Rough figures, taken from calculations and perturbed at random

Q: What does approximate HSE06 give for substitutional W on the Hf sublattice beside a N_O substitution in Hf0.5Zr0.5O2 in hafnia's polar orthorhombic form, with Hf and Zr in alternate (001) planes (remark: a level of N_O–W_Hf may be missing)?
A: The binding energy, neutral complex from neutral partners is 2.58 eV.

Q: What does approximate HSE06 give for the Te monovacancy and the Ga-on-Cd substitution side by side in zinc-blende CdTe?
A: The charge-conserving binding energy for Ga_Cd(+1) + v_Te(0) + 2 e⁻ → Ga_Cd–v_Te(-1) is 0.7 eV.

Q: What does approximate HSE06 give for the Ga_As-H_i pair in zinc-blende GaAs (space group F-43m)?
A: The defect-pair binding energy for Ga_As(0) + H_i(+1) → Ga_As–H_i(+1) is 1.28 eV.

Task: estimate the approximate HSE06 result for F on O's site next to a vacancy of Ge in rutile GeO2 (space group P42/mnm) (remark: F_O–v_Ge(+1) can rearrange into a lower defect; the host may rearrange around F_O–v_Ge(+1); F_O–v_Ge can rearrange into a lower defect; v_Ge(0) can rearrange into a lower defect; the host may rearrange around v_Ge(0); v_Ge can rearrange into a lower defect).
Answer: energy lowering upon pairing, F_O(+1) + v_Ge(0) → F_O–v_Ge(+1) 0.69 eV

Q: What does approximate HSE06 give for the Li_Zn-W_In pair in crystalline InGaZnO4, with Ga and Zn ordered in rows?
A: The transition level above valence band (+1/0) is 2.65 eV.

Task: estimate the approximate HSE06 result for Ta on Mo's site next to a vacancy of S in bulk 2H-MoS2.
Answer: binding energy when E_F lies at the conduction band's bottom -0.43 eV

Q: What does approximate r2SCAN give for interstitial H atoms in charge state -1 in GaSb (space group F-43m) (zinc-blende)?
A: The migration barrier (in all three dimensions) is 0.73 eV.

Task: estimate the approximate r2SCAN result for the He interstitial in TaN (space group P-6m2) (WC-type).
Answer: activation energy for migration (along [0 0 1]) 1.14 eV